- P42/nmc ZrO2(101) on P4/ncc Sr3SiO5(101): ML-r2SCAN+rVV10 with HSE06 band edges band offset CBM(film) − CBM(substrate) -0.8 eV
- hafnium diselenide (0001) [P-3m1]/magnesium oxide (100) [Fm-3m] junction, lattice match 2: ML-r2SCAN+rVV10 with HSE06 band edges band offset CBM(film) − CBM(substrate) -5.0 eV
- Cs2PtC2 (10-10) [P-3m1]/SiC2N4 (110) [Pn-3m] junction: ML-r2SCAN+rVV10 with HSE06 band edges band offset CBM(film) − CBM(substrate) -0.7 eV
- SiC2N4 (110) [Pn-3m]/aluminum antimonide (110) [F-43m] junction: ML-r2SCAN+rVV10 with HSE06 band edges band offset CBM(film) − CBM(substrate) 1.7 eV
- Pm-3m KZnF3(100) on P21/m HfSe3(001): ML-r2SCAN+rVV10 with HSE06 band edges band offset CBM(film) − CBM(substrate) 3.6 eV
- K2MgH4 (001) [I4/mmm]/rubidium telluride (111) [Fm-3m] junction: ML-r2SCAN+rVV10 with HSE06 band edges band offset CBM(film) − CBM(substrate) 1.4 eV
- barium hexafluorotitanate (11-20) [R-3m]/barium stannate (110) [Pm-3m] junction, lattice match 2: ML-r2SCAN+rVV10 with HSE06 band edges band offset CBM(film) − CBM(substrate) 0.6 eV
- Ba2ZnBi2 (110) [Ibam]/AlGaN2 (010) [Pmc21] [wurtzite (10-10)] junction: ML-r2SCAN+rVV10 with HSE06 band edges band offset CBM(film) − CBM(substrate) -1.5 eV
- barium nickelate (10-10) [P63/mmc]/calcium oxide (100) [Fm-3m] junction: ML-r2SCAN+rVV10 with HSE06 band edges band offset CBM(film) − CBM(substrate) -3.0 eV
- barium hexafluorogermanate (10-10) [R-3m]/BST50 (110) [I4mm] [perovskite (100)] junction: ML-r2SCAN+rVV10 with HSE06 band edges band offset CBM(film) − CBM(substrate) 1.8 eV
- potassium chloride (100) [Fm-3m]/lead zirconate (100) [Pbam] junction: ML-r2SCAN+rVV10 with HSE06 band edges band offset CBM(film) − CBM(substrate) 1.2 eV
- RbErO2 (0001) [R-3m]/silica (10-11) [P3221] junction, lattice match 4: ML-r2SCAN+rVV10 with HSE06 band edges (remark: 4f levels left out) band offset CBM(film) − CBM(substrate) 3.0 eV
- silver gallium telluride (101) [I-42d]/gallium phosphide (110) [F-43m] junction: ML-r2SCAN+rVV10 with HSE06 band edges band offset CBM(film) − CBM(substrate) -0.7 eV
- I4/mmm Ba4As2O(001) on Pm-3m CsPbF3(100): ML-r2SCAN+rVV10 with HSE06 band edges band offset CBM(film) − CBM(substrate) 0.0 eV
- bismuth silicon oxide (100) [I23]/cadmium selenide (11-20) [P63mc] junction: ML-r2SCAN+rVV10 with HSE06 band edges band offset CBM(film) − CBM(substrate) 0.8 eV
- argon (100) [Fm-3m]/InGaSb2 (100) [P-4m2] [zincblende (110)] junction: ML-r2SCAN+rVV10 with HSE06 band edges band offset CBM(film) − CBM(substrate) 3.8 eV
- Bi2OS2 (001) [P4/nmm]/silica (01-11) [P3221] junction: ML-r2SCAN+rVV10 with HSE06 band edges band offset CBM(film) − CBM(substrate) -3.9 eV
- R-3c NaNO3(10-14) on I-42d CaGeN2(110): ML-r2SCAN+rVV10 with HSE06 band edges band offset CBM(film) − CBM(substrate) -1.7 eV
- TiPtGe (110) [F-43m]/Bi2Te2Se (0001) [R-3m] junction: ML-r2SCAN+rVV10 with HSE06 band edges band offset CBM(film) − CBM(substrate) 1.8 eV
- rubidium oxide (110) [Fm-3m]/Rb2PaF7 (001) [C2/c] junction: ML-r2SCAN+rVV10 with HSE06 band edges band offset CBM(film) − CBM(substrate) 1.5 eV
- P4/nmm PrOBr(001) on P63mc ZnO(11-20): ML-r2SCAN+rVV10 with HSE06 band edges (remark: 4f levels left out) band offset CBM(film) − CBM(substrate) 1.9 eV
- barium titanate (100) [Amm2]/Ag2BaSnSe4 (001) [I222] junction: ML-r2SCAN+rVV10 with HSE06 band edges band offset CBM(film) − CBM(substrate) -0.1 eV
- F-43m CdSe(110) on P-3m1 BaMg2P2(10-11): ML-r2SCAN+rVV10 with HSE06 band edges band offset CBM(film) − CBM(substrate) -0.9 eV
- carbon (100) [Fd-3m]/dysprosium chloride (001) [Cmcm] junction, lattice match 2: ML-r2SCAN+rVV10 with HSE06 band edges (remark: 4f levels left out) band offset CBM(film) − CBM(substrate) 2.4 eV
- zirconia (111) [Fm-3m]/ScAlN2 (010) [Pmc21] [wurtzite (10-10)] junction: ML-r2SCAN+rVV10 with HSE06 band edges band offset CBM(film) − CBM(substrate) -1.0 eV
- Sr4P2O (101) [I4/mmm]/lithium zinc nitride (110) [F-43m] junction: ML-r2SCAN+rVV10 with HSE06 band edges band offset CBM(film) − CBM(substrate) 0.3 eV
- potassium chloride (110) [Fm-3m]/calcium titanate (100) [Pnma] junction: ML-r2SCAN+rVV10 with HSE06 band edges band offset CBM(film) − CBM(substrate) 2.1 eV
- HgCdTe2 (100) [P-4m2] [zincblende (110)]/BiGaO3 (001) [Pcca] junction: ML-r2SCAN+rVV10 with HSE06 band edges band offset CBM(film) − CBM(substrate) -0.6 eV
- strontium pyroniobate (010) [Cmc21]/lead selenide (100) [Fm-3m] junction: ML-r2SCAN+rVV10 with HSE06 band edges band offset CBM(film) − CBM(substrate) 0.5 eV
- bismuth metasilicate (110) [Cmc21]/mercuric iodide (001) [P42/nmc] junction: ML-r2SCAN+rVV10 with HSE06 band edges band offset CBM(film) − CBM(substrate) 2.3 eV
- Pnma TlAgTe(001) on F-43m ZnTe(111)A, fit 3: ML-r2SCAN+rVV10 with HSE06 band edges band offset CBM(film) − CBM(substrate) -1.1 eV
- copper indium diselenide (101) [I-42d]/scandium niobate (110) [P2/c] junction: ML-r2SCAN+rVV10 with HSE06 band edges band offset CBM(film) − CBM(substrate) -1.3 eV